| compound | space group | case | theory | remark | result |
|---|---|---|---|---|---|
| KTlBr4 | Pnna, No. 52 | - | ML-r2SCAN and r2SCAN+rVV10 | - | electronic permittivity 3.48 |
| Mn3Sb16Ir4Pd(110) slab | Imm2, No. 44 | - | ML-r2SCAN | - | surface energy 0.85 J/m2 |
| Au2NpS3 | C2/m | - | ML-HSE06 | - | predicted band gap 1.41 eV |
| LaYIr2Al | Imm2 | - | ML-r2SCAN | - | shear modulus 35.8 GPa |
| Cu3Mo2O9 | C2/c | - | ML-r2SCANh | - | static permittivity 8.2 |
| GaAs1−xSbx (x = 0.625)/Si1−xGex (x = 0.59375) heterojunction on In0.3125Al0.6875P(001) | - | - | ML-HSE06 with spin–orbit coupling | this method failed a lab check | electron barrier from the first layer into the second -0.16 eV |
| Be2SeS(11-20) slab | P3m1, No. 156 | from the bulk band edges | ML-HSE06 | - | ionization energy 6.44 eV |
| Ca3Pt2 | C2/m | - | ML-r2SCAN | - | predicted band gap 0.00 eV |
| Fm-3m YP(100) on I23 Bi12GeO20(110) | - | - | ML-r2SCAN+rVV10 with HSE06 band edges | this method failed a lab check | electron barrier 0.92 eV |
| Ca2TiO4 | P-3, No. 147 | - | ML-r2SCAN | - | predicted band gap 4.60 eV |
| Ni(In) alloy at 500 K | - | - | ML-r2SCAN | - | free energy of segregation to grain boundaries -0.74 eV |
| amorphous Sb57Al43 oxide | - | - | ML-r2SCAN | a learned potential made the glass | formation energy -2.30 eV/atom |